Estimates, from a fitted model

The accepted ML-estimated band gap E_g of Ni0.62Mg0.38Ga2O4 is 4.11 eV.
The accepted ML-estimated band gap E_g of Sr2NiSeO6 is 3.35 eV.
The accepted ML-estimated effective electron mass of SrMgPdO4 is 2.2 m₀.
The accepted ML-estimated average atomic volume of Ca2PrSbO6 is 13.95 Å³.
The accepted ML-estimated hardness of SrTbCuO3 (Cmcm) is 5.3 GPa.
The accepted ML-estimated dielectric constant of Sm2S2Se is 16.7.
The accepted ML-estimated refractive index of CsH2PSe4 is 2.00.
The accepted ML-estimated total thermal conductivity of V0.95Te2Rh0.05 is 6.9 W/(m K).
The accepted ML-estimated shear modulus μ of Co2FeSn0.8Sb0.2 is 63 GPa.
The accepted ML-estimated bulk modulus of ReH6TeN8 is 17.0 gigapascals.
The accepted ML-estimated Debye temperature θ_D of NdFe0.95Bi0.05O3 (Pnma) is 480 kelvins.
The accepted ML-estimated band gap E_g of ordered Mg0.25Cd0.75S is 3.13 eV.